Machine-learning estimates, not calculations

We ran estimated HSE06 on the Mg_Ti-N_i complex in tetragonal SrTiO3 (I4/mcm) (remark: shallow levels aren't counted) and found that its ε(+1/0) above the valence band maximum is 0.88 eV. When a nearest-neighbor pair of an extra, interstitial Fe atom and a F atom occupying an O site in alpha-quartz SiO2 (P3221) is calculated with ML-predicted HSE06 (remark: shallow levels aren't counted), the transition level above valence band (0/-1) is 5.73 eV. We ran ML-estimated HSE06 on substitutional Si on the Al site paired with Li on the Al sublattice at nearest-neighbour distance in α-Al2O3 (remark: shallow levels aren't counted) and found that its +1/0 level relative to the VBM is 0.88 eV. When a complex of interstitial O and Lu occupying one Si site at nearest-neighbour separation in β-Si3N4 is calculated with ML-estimated HSE06 (remark: shallow levels aren't counted), the energy of the +1/0 transition above the valence band top is 0.29 eV. When a complex of lithium at a zirconium site and zirconium at an oxygen site in monoclinic ZrO2 (P21/c) is calculated with surrogate HSE06 (remark: shallow levels aren't counted), the thermodynamic +3/+1 level above the valence band is 2.47 eV. When a single N interstitial in the first coordination shell of P substituting for O in baddeleyite-type HfO2 is calculated with surrogate HSE06 (remark: shallow levels aren't counted), the transition level above valence band (+1/0) is 2.92 eV. We ran estimated HSE06 on a complex of Y on the Zr sublattice and a single F interstitial at nearest-neighbour separation in HfZrO4 (Pc) (an ordered alloy) (remark: shallow levels aren't counted) and found that its thermodynamic +1/0 level above the valence band is 0.67 eV. When the Be_C-K_i complex in C (Fd-3m) is calculated with estimated HSE06 (remark: shallow levels aren't counted), the ε(+1/0) − E_V is 0.87 eV.